Estimates for ideal, clean interfaces

Nb₃Te(110)/YIr₂(110); ML-estimated r2SCAN+rVV10; work of separation 5.26 J/m²